Surrogate-model predictions for known or invented materials (not calculations).

Calculations on tetragonal Ag3 Au8 Sn2 Zr1 (space group I4/mmm, #139) with ML-r²SCAN yield a real permittivity ε′ at 633 nm of -13. With ML-r²SCAN, we obtain for cubic Ca2 Rh1 (space group Fm-3m, #225) a real permittivity ε′ at 633 nm of -3. Calculations on cubic Fe4 Ta1 Ti1 (space group F-43m, #216) with ML-r²SCAN yield a real permittivity ε′ at 633 nm of 0. With ML-r²SCAN, we obtain for monoclinic ordered CuIn₁.₅Ga₄.₅ (space group C2/c, #15) a real permittivity ε′ at 633 nm of -37. Calculations on tetragonal In5 Na1 Pd1 (space group I4/mmm, #139) with ML-r²SCAN yield a real permittivity ε′ at 633 nm of -24. With ML-r²SCAN, we obtain for hexagonal Mg1 Rh5 (space group P6/mmm, #191) a real permittivity ε′ at 633 nm of -23. With ML-r²SCAN, we obtain for cubic Al1 Rh2 Zr1 (space group Fm-3m, #225) a real permittivity ε′ at 633 nm of 5. Calculations on monoclinic Au9 Ga6 S1 Y4 (space group C2, #5) with ML-r²SCAN yield a real permittivity ε′ at 633 nm of -4. Calculations on orthorhombic Al1 C2 Zr4 (space group Cmcm, #63) with ML-r²SCAN yield a real permittivity ε′ at 633 nm of 6. With ML-r²SCAN, we obtain for InZnGaB2 (space group P21/m) a real permittivity ε′ at 633 nm of -13. With ML-r²SCAN, we obtain for YSn6Zn (space group P4/mmm) a real permittivity ε′ at 633 nm of -29. With ML-r²SCAN, we obtain for cubic As12 Os4 Sc1 (space group Im-3, #204) a real permittivity ε′ at 633 nm of 20. Calculations on rhombohedral Al9 Ca1 Sr2 (space group R-3m, #166) with ML-r²SCAN yield a real permittivity ε′ at 633 nm of -12. Calculations on tetragonal Mg4 Rh1 (space group I4/m, #87) with ML-r²SCAN yield a real permittivity ε′ at 633 nm of -3. With ML-r²SCAN, we obtain for monoclinic C5 Ga10 Hf2 Pt10 Th3 (space group C2/m, #12) a real permittivity ε′ at 633 nm of 2. With ML-r²SCAN, we obtain for monoclinic Ca2 Cr4 Mn1 Mo5 Sc2 (space group C2/c, #15) a real permittivity ε′ at 633 nm of 2.